Compound  Symmetry  Method  Result
Hg4VF10  C2/m  ML-r²SCAN+U  vibrational free energy at 298 K -15 meV atom⁻¹
Li2YSbS4  Imma  ML-DFT (r2SCAN)  estimated volume deformation potential of the band gap aV 3.38 eV
Mg15Ag  I4/mmm  ML-DFT (r2SCAN)  ρλ product along the best axis 12.2 ×10⁻¹⁶ Ω m²
ScZn4AgTe2Se4  Cm  ML-DFT (r2SCAN)  effective hole mass for density of states calculations 1.52 m0
KSnAs  P63mc  ML-r²SCAN+rVV10 shifted to the HSE06 gap  birefringence Δn at long wavelengths 0.39
CaSe  R3m  ML-r²SCAN+rVV10 shifted to the HSE06 gap  refractive index at 589 nm (E ⊥ c) 2.31
Cd2(BrO3)(OH)3  P-62m  ML-DFT (r2SCAN)  hole mass parallel to the c-axis 3.7 m0
CaC2O4  P-1  ML-r²SCAN+rVV10  mean sound velocity vm 3.21 km/s